Surrogate-model predictions

Calculations on a film of cubic Fe₃O₄ (100) on orthorhombic SrHfO₃ (010) with surrogate r2SCAN+rVV10 (remark: this method failed a lab check: work of separation) yield a work of separation W_sep of 2.23 J/m². Calculations on a film of rhombohedral KLaO₂ (10-14) on pyrochlore La₂Sn₂O₇ (100) with surrogate r2SCAN+rVV10 yield a work of separation W_sep of 1.33 J/m². Calculations on a film of rhombohedral B₁₃C₂ (0001) on hexagonal Ru (10-11) with surrogate r2SCAN+rVV10 yield a work of separation W_sep of 4.92 J/m². Calculations on a film of rhombohedral Bi (01-12) on cubic CoAl (110) with surrogate r2SCAN+rVV10 yield a work of separation W_sep of 1.9 J/m². With surrogate r2SCAN+rVV10, we obtain for a film of rhombohedral Ti₂O₃ (0001) on orthorhombic Ni₃B (010) a work of separation W_sep of 3.41 J/m². Calculations on a film of hexagonal MoP (0001) on tetragonal Nb₄O₅ (101) with surrogate r2SCAN+rVV10 yield a work of separation W_sep of 3.3 J/m². Calculations on Pnma Ir3Si4(100) on P-3m1 ThCu2P2(10-11) with surrogate r2SCAN+rVV10 (remark: this method failed a lab check: work of separation) yield a work of separation W_sep of 2.03 J/m². Calculations on a film of hexagonal Ti₃Se₄ (10-10) on trigonal Cs₂PtC₂ (11-20) with surrogate r2SCAN+rVV10 (remark: this method failed a lab check: work of separation) yield a work of separation W_sep of 1.59 J/m². Calculations on Ni (111) on Pd₂Si (10−11) (Fe2P type) with surrogate r2SCAN+rVV10 (remark: this method has passed no lab check, and failed one on pairs that react) yield a work of separation W_sep of 3.18 J/m². With surrogate r2SCAN+rVV10, we obtain for a film of body-centered cubic Na (111) on orthorhombic AlInN₂ (100) [wurtzite (11-20)] (remark: this method failed a lab check: work of separation) a work of separation W_sep of 1.19 J/m². Calculations on Ca (001) on YF₃ (010) (β-YF3 type) with surrogate r2SCAN+rVV10 (remark: this method failed a lab check: a work of adhesion's change between two substrates) yield a work of separation W_sep of 0.73 J/m². With surrogate r2SCAN+rVV10, we obtain for a film of hexagonal Sr (0001) on hexagonal ZnO (0001)A (remark: this method failed a lab check: work of separation) a work of separation W_sep of 3.09 J/m².